Formula  Symmetry  System  Method  E_surf [J/m²]
ZnTi₈O₁₀ (zinc titanium oxide)  #109  (102)-oriented surface  ML-r²SCAN+rVV10  1.72
Li₂CaO₂ (lithium calcium oxide)  #137  (001)-oriented surface  ML-DFT (r2SCAN)  0.87